Surrogate-model predictions

Q: What does surrogate r2SCAN+rVV10 give for CoPt(100) covered by TiRu(110)?
A: The work of interfacial separation is 4.7 J/m².

Task: estimate the surrogate r2SCAN+rVV10 result for Ag$_{2}$SeO$_{4}$(001) covered by NbIr(100) (remark: this method failed a lab check: work of separation).
Answer: work of interfacial separation 4.3 J/m²

Task: estimate the surrogate r2SCAN+rVV10 result for the ThO$_{2}$(111)–Zn(0001) interface (remark: this method failed a lab check: a work of adhesion's change between two substrates).
Answer: work of separation (WoS) 0.6 J/m²

Q: What does surrogate r2SCAN+rVV10 give for Lu(0001) covered by Ti$_{3}$Al(10$\bar{1}$0)?
A: The work of interfacial separation is 3.2 J/m².

Task: estimate the surrogate r2SCAN+rVV10 result for Sr$_{2}$Si(100) covered by TmMg(110) (remark: this method failed a lab check: work of separation).
Answer: work of interfacial separation 1.1 J/m²

Task: estimate the surrogate r2SCAN+rVV10 result for Pm-3m LuMg(100) on P63/mmc Be(0001).
Answer: work of interfacial separation 3 J/m²

Q: What does surrogate r2SCAN+rVV10 give for Ta$_{4}$N$_{5}$(001) covered by TbTe(100)?
A: The work of interfacial separation is 1.3 J/m².

Task: estimate the surrogate r2SCAN+rVV10 result for Nb$_{3}$Se$_{4}$(10$\bar{1}$0) covered by Ti$_{4}$O$_{5}$(101).
Answer: work of interfacial separation 1.7 J/m²